formula	theory	result
ZnIn2Te4(100) (I-4) with a BaTiF6(10-10) (R-3m) overlayer	ML-r²SCAN+rVV10 with HSE06 band edges	VBO (BaTiF6 − ZnIn2Te4) -5.03 eV
Ga2O3(100) (C2/m) with a Ca3SnO(100) (Pm-3m) overlayer	ML-r²SCAN+rVV10 with HSE06 band edges	VBO (Ca3SnO − Ga2O3) 4.82 eV